1. trigonal Rb9Zn2B3Cl22 in P31: ML-HSE estimated bandgap 5.58 eV